Estimated by a model fitted to DFT

crystal & case & method & result \\
\hline
diamond & complex of Te at a site normally held by C and Pd on the C sublattice at nearest-neighbour separation & ML-estimated HSE06 & neutral complex dissociation energy 5.19 eV \\
β-Ga2O3 & nearest-neighbor pair of molybdenum substituting for gallium and fluorine on the oxygen site & ML-HSE06 & binding energy (attraction positive) for F_O(+1) + Mo_Ga(+1) → F_O–Mo_Ga(+2) -0.49 eV \\